Surrogate-model predictions

We ran ML-r2SCAN+rVV10 on a cubic Nb(110)/orthorhombic NiSi(001) junction and found that its work of separation is 4.13 J/m².

We ran ML-r2SCAN+rVV10 on a hexagonal Mo$_2$GaC(0001)/cubic AlAs(111)A junction (remark: this method failed a lab check: work of separation) and found that its work of separation is 2.79 J/m².

We ran ML-r2SCAN+rVV10 on I4/mcm TlInTe2(110) on R-3m CsICl2(01-12) and found that its work of separation is 0.26 J/m².

When Pm-3m MgAu(111) on Fm-3m CaS(100) is calculated with ML-r2SCAN+rVV10 (remark: this method failed a lab check: work of separation), the work of separation is 0.89 J/m².

We ran ML-r2SCAN+rVV10 on a monoclinic Pt$_6$Si$_5$(001)/cubic AcH$_2$(111) junction and found that its work of separation is 2.39 J/m².

We ran ML-r2SCAN+rVV10 on a cubic Cr(100)/orthorhombic TlF$_3$(010) junction (remark: this method failed a lab check: work of separation) and found that its work of separation is 5.62 J/m².

When a tetragonal MoB(001)/tetragonal SnO$_2$(100) junction is calculated with ML-r2SCAN+rVV10 (remark: this method failed a lab check: work of separation), the work of separation is 2.51 J/m².

When a film of Sc(0001) on Nb$_2$O$_5$(110) is calculated with ML-r2SCAN+rVV10 (remark: this method failed a lab check: a work of adhesion's change between two substrates), the work of separation is 3.75 J/m².

We ran ML-r2SCAN+rVV10 on a tetragonal MoSi$_2$(001)/orthorhombic K$_2$S$_3$(110) junction (remark: this method failed a lab check: work of separation) and found that its work of separation is 0.6 J/m².

When a rhombohedral AgScO$_2$(01$\bar{1}$2)/cubic SiGe(110) junction is calculated with ML-r2SCAN+rVV10, the work of separation is 1.46 J/m².

We ran ML-r2SCAN+rVV10 on a tetragonal Pt$_2$Si(112)/cubic Mo$_3$Al$_2$C(110) junction and found that its work of separation is 3.81 J/m².

When a hexagonal MoP(0001)/cubic V$_3$Ge(111) junction is calculated with ML-r2SCAN+rVV10, the work of separation is 5.51 J/m².